Surrogate-model predictions

| compound | symmetry | system | theory | remark | result |
|---|---|---|---|---|---|
| HfO$_{2}$ | Pca2$_{1}$ | Sc$_\text{Hf}$–Ta$_\text{Hf}$ pair | ML-estimated HSE06 | shallow levels aren't counted | (0/−1) charge transition level below the CBM 1.23 eV |
| 4H-SiC | - | Ag$_\text{Si}$–F$_\text{C}$ pair | ML-predicted HSE06 | shallow levels aren't counted | (−1/−2) charge transition level above the VBM 2.36 eV |